Predictions of a model fitted to DFT for possibly hypothetical materials (not calculations)

1. orthorhombic O4Sc3Ta (Cmmm, no. 65): ML-r2SCAN reflectance (450 nm) 60 %
2. tetragonal AgSeTe2 (I4mm, no. 107): ML-r²SCAN+rVV10 reflectance (450 nm) 68 %
3. tetragonal IrLa4Sn3 (P4/mmm, no. 123): ML-r2SCAN reflectance (450 nm) 49 %
4. tetragonal Pd6ScZr (P4/mmm, no. 123): ML-r²SCAN+rVV10 reflectance (450 nm) 64 %
5. CaPt7Sb2F2 (I4/mmm): ML-r2SCAN reflectance (450 nm) 55 %
6. V4TlTe5 (C2/m): ML-r2SCAN reflectance (450 nm) 41 %
7. tetragonal AgGa2HfN (P4/mmm, no. 123): ML-r2SCAN reflectance (450 nm) 55 %
8. Ba2Ru2Ge2N (C2/m): ML-r2SCAN reflectance (450 nm) 41 %
9. tetragonal AgNiPd (P4/nmm, no. 129): ML-r2SCAN reflectance (450 nm) 60 %
10. Sn2TeSe3 (Pmn21): ML-r²SCAN+rVV10 reflectance (450 nm) 35 %
11. rhombohedral Al2IrPtRh32Ti2 (R3m, no. 160): ML-r2SCAN reflectance (450 nm) 72 %
12. tetragonal PtTa2W5 (I4/mmm, no. 139): ML-r2SCAN reflectance (450 nm) 56 %